Output of a DFT surrogate (not calculations).

## amorphous C50H50 at 1.587 g/cm³
ML-r2SCAN+rVV10 results
remark: a learned potential made the glass
modulus of elasticity: 66 GPa

## amorphous Co-B-Fe (30 at.% B and 22 at.% Fe, balance Co)
ML-r2SCAN results
remark: a learned potential made the glass; the modulus is about 15% above a fully relaxed glass's
modulus of elasticity: 203 GPa

## amorphous tantalum hafnium oxide (Hf/(Ta+Hf) = 0.26)
ML-r2SCAN+rVV10 results
remark: a learned potential made the glass
modulus of elasticity: 102 GPa

## amorphous Cu77Zr23 oxide
ML-r2SCAN+rVV10 results
remark: a learned potential made the glass
modulus of elasticity: 90 GPa

## amorphous aluminum titanium silicon lanthanum oxide (Ti/(Al+Ti+Si+La) = 0.14, Si/(Al+Ti+Si+La) = 0.12, La/(Al+Ti+Si+La) = 0.05)
ML-r2SCAN+rVV10 results
remark: a learned potential made the glass
modulus of elasticity: 133 GPa

## amorphous Al73Hf21Lu6 oxide
ML-r2SCAN+rVV10 results
remark: a learned potential made the glass
modulus of elasticity: 152 GPa

## amorphous Ni-Ca-Nb (31 at.% Ca and 13 at.% Nb, balance Ni)
ML-r2SCAN results
remark: a learned potential made the glass; the modulus is about 15% above a fully relaxed glass's
modulus of elasticity: 52.8 GPa

## amorphous Ni61La25P9Ti5 oxide
ML-r2SCAN+rVV10 results
remark: a learned potential made the glass
modulus of elasticity: 84 GPa

## amorphous TeTiON (30.2 at.% Te, 4.9 at.% Ti, 54.5 at.% O and 10.4 at.% N)
ML-r2SCAN+rVV10 results
remark: a learned potential made the glass
modulus of elasticity: 49.4 GPa

## amorphous Ta-Ti-Nb (16 at.% Ti and 11 at.% Nb, balance Ta)
ML-r2SCAN results
remark: a learned potential made the glass; the modulus is about 15% above a fully relaxed glass's
modulus of elasticity: 119 GPa

## amorphous Ge58Si27Na15 oxide
ML-r2SCAN+rVV10 results
remark: a learned potential made the glass
modulus of elasticity: 52.5 GPa

## amorphous Si61Sr27Al12 oxide
ML-r2SCAN+rVV10 results
remark: a learned potential made the glass
modulus of elasticity: 66 GPa

## amorphous Sr56Ga44 oxynitride with 58% N
ML-r2SCAN+rVV10 results
remark: a learned potential made the glass
modulus of elasticity: 67 GPa

## amorphous Hf-Ni-Ta (24 at.% Ni and 24 at.% Ta, balance Hf)
ML-r2SCAN results
remark: a learned potential made the glass; the modulus is about 15% above a fully relaxed glass's
modulus of elasticity: 101 GPa

## amorphous SiAlON (34.1 at.% Si, 7 at.% Al, 19.4 at.% O and 39.5 at.% N)
ML-r2SCAN+rVV10 results
remark: a learned potential made the glass
modulus of elasticity: 202 GPa

## amorphous Ta62Y36W2 oxide
ML-r2SCAN+rVV10 results
remark: a learned potential made the glass
modulus of elasticity: 98 GPa